Surrogate-model predictions

Formula & Symmetry & Case & Method & Remark & Result \\
\hline
4H-SiC & P63mc & Ag on Si's site next to interstitial Co & ML-predicted HSE06 & - & binding energy E_b (Ag(Si)^{3-} + Co(i)^{+} -> (Ag(Si)-Co(i))^{2-}, > 0 is attractive) 2.23 eV \\
theta-Al2O3 & C2/m & Mg on Al's site next to Zr on Al's site & surrogate HSE06 & - & binding energy E_b (Mg(Al)^{0} + Zr(Al)^{+} -> (Mg(Al)-Zr(Al))^{+}, > 0 is attractive) 0.24 eV \\
bixbyite In2O3 & Ia-3, No. 206 & complex of substitutional Si on the In site and a Li interstitial defect & estimated HSE06 & - & binding energy E_b (Si(In)^{+} + Li(i)^{+} -> (Si(In)-Li(i))^{2+}, > 0 is attractive) 0.1 eV \\
Hf1 O2 & Pca21, No. 29 & diffusion of Hf-site In via Hf vacancies, polar orthorhombic, -5 charge state & estimated r2SCAN & - & migration barrier 2.41 eV \\
Ga1 N1 & - & complex of substitutional P on the N site and substitutional Re on the Ga site & ML-predicted HSE06 & shallow levels aren't counted & trap level E_t − E_v (+/0) 2.47 eV \\
diamond (C) & - & complex of a substitutional Ag dopant and a H interstitial defect & ML-estimated HSE06 & shallow levels aren't counted & trap level E_t − E_v (0/-) 2.07 eV \\
Hf1 O4 Zr1 & Pc, No. 7 & complex of substitutional Sb on the Zr site and substitutional W on the Zr site, an ordered alloy & ML-predicted HSE06 & - & binding energy E_b (Sb(Zr)^{-} + W(Zr)^{0} -> (Sb(Zr)-W(Zr))^{-}, > 0 is attractive) 0.11 eV \\
Cd1 Te1 & - & Ge diffusing interstitially, +2 charge state & surrogate r2SCAN & - & migration barrier 0.81 eV \\
zincblende BN & - & complex of substitutional C on the B site and a K interstitial defect & surrogate HSE06 & - & binding energy E_b (n-type limit, E_F = E_c, > 0 is attractive) 1.97 eV \\
beta-Ga2O3 & C2/m, No. 12 & complex of substitutional C on the O site and a vacancy on the Ga sublattice & ML-estimated HSE06 & - & binding energy E_b (neutral pair from neutral constituents, > 0 is attractive) 5.95 eV \\
alpha-quartz SiO2 & P3221 & interstitial Cu next to interstitial O & surrogate HSE06 & - & binding energy E_b (Cu(i)^{2+} + O(i)^{0} -> (Cu(i)-O(i))^{2+}, > 0 is attractive) 0.51 eV \\
cuprite Cu2O & - & complex of substitutional Cl on the O site and substitutional Re on the Cu site & surrogate HSE06 & shallow levels aren't counted & trap depth E_c − E_t (2+/+) 2 eV \\
Ga1 In1 O4 Zn1 & P2/m, No. 10 & complex of substitutional P on the Zn site and substitutional Sn on the Ga site, an ordered alloy & ML-HSE06 & shallow levels aren't counted & trap level E_t − E_v (4+/2+) 1.92 eV \\
rutile GeO2 & P42/mnm, No. 136 & complex of substitutional Sb on the Ge site and substitutional Sn on the Ge site & estimated HSE06 & - & binding energy E_b (n-type limit, E_F = E_c, > 0 is attractive) -0.05 eV \\
Cu & - & diffusion of Cu-site O via Cu vacancies & estimated r2SCAN & - & migration barrier 0.66 eV \\
wurtzite BeO & P63mc & B on Be's site next to In on Be's site & estimated HSE06 & - & binding energy E_b (p-type limit, E_F = E_v, > 0 is attractive) -0.5 eV \\
anatase (TiO2) & - & complex of substitutional Sr on the Ti site and a N interstitial defect & ML-estimated HSE06 & shallow levels aren't counted & trap level E_t − E_v (3+/0) 1.8 eV \\
cassiterite (SnO2) & - & complex of substitutional C on the O site and a vacancy on the O sublattice & surrogate HSE06 & - & binding energy E_b (neutral pair from neutral constituents, > 0 is attractive) 1.83 eV \\
O3 Sc2 & Ia-3, No. 206 & Ag diffusing interstitially, bixbyite, +2 charge state & ML-estimated HSE06 & - & migration barrier 1.5 eV \\
Co1 Si2 & Fm-3m, No. 225 & diffusion of Si-site Ti via Si vacancies, fluorite-type & ML-estimated r2SCAN & - & migration barrier 2.14 eV \\
Si & - & complex of a substitutional Pt dopant and a substitutional vanadium dopant & surrogate HSE06 & - & binding energy E_b (n-type limit, E_F = E_c, > 0 is attractive) 1.01 eV \\
beta-Si3N4 & P63/m & Be on Si's site next to P on Si's site & ML-predicted HSE06 & - & binding energy E_b (Be(Si)^{2-} + P(Si)^{-} -> (Be(Si)-P(Si))^{3-}, > 0 is attractive) -0.5 eV \\
BAs & F-43m & Zr migration by the vacancy mechanism, zinc-blende, on B's site, paired with a vacancy of B, charge -4 & ML-estimated r2SCAN & - & migration barrier 3.73 eV \\
monoclinic ZrO2 & P21/c, No. 14 & complex of substitutional Lu on the Zr site and a vacancy on the Zr sublattice & ML-HSE06 & - & binding energy E_b (Lu(Zr)^{-} + V(Zr)^{4-} -> (Lu(Zr)-V(Zr))^{5-}, > 0 is attractive) -0.55 eV \\
S1 Zn1 & F-43m, No. 216 & diffusion of Zn-site Ni via Zn vacancies, zinc-blende, -3 charge state & surrogate HSE06 & - & migration barrier 1.24 eV \\
cubic Y2O3 & - & complex of substitutional C on the O site and substitutional Ge on the Y site & ML-HSE06 & shallow levels aren't counted & trap level E_t − E_v (3+/+) 3.01 eV \\
In1 P1 & - & complex of substitutional Ga on the P site and substitutional Ge on the In site & ML-HSE06 & shallow levels aren't counted & trap level E_t − E_v (0/-) 0.83 eV \\
Al1 N1 & - & complex of substitutional Br on the N site and a vacancy on the Al sublattice & ML-predicted HSE06 & shallow levels aren't counted & trap level E_t − E_v (2-/3-) 5.57 eV \\
O1 Sn1 & P4/nmm, No. 129 & Cu diffusing interstitially, tetragonal, +2 charge state & estimated HSE06 & - & migration barrier 0.65 eV \\
zincblende SiGe & - & complex of substitutional Cr on the Ge site and substitutional O on the Si site, an ordered alloy & surrogate HSE06 & - & binding energy E_b (neutral pair from neutral constituents, > 0 is attractive) 1.29 eV \\
zircon-type HfSiO4 & - & complex of substitutional As on the Si site and substitutional Ba on the Hf site & ML-HSE06 & - & binding energy E_b (neutral pair from neutral constituents, > 0 is attractive) 4.4 eV \\
Ge & - & complex of a substitutional C dopant and a substitutional Sb dopant & ML-HSE06 & - & binding energy E_b (C(Ge)^{0} + Sb(Ge)^{+} + e⁻ -> (C(Ge)-Sb(Ge))^{0}, > 0 is attractive) 0.06 eV \\